Estimated by a model fitted to DFT

* La2O3(0001) (P-3m1)/RbSmS2(11-20) (R-3m): ML-r2SCAN+rVV10 interfacial work of separation 0.9 J m⁻²
* V2C(010) (Pbcn)/Ni2In3(10-10) (P-3m1): ML-r2SCAN+rVV10 interfacial work of separation 3.6 J m⁻²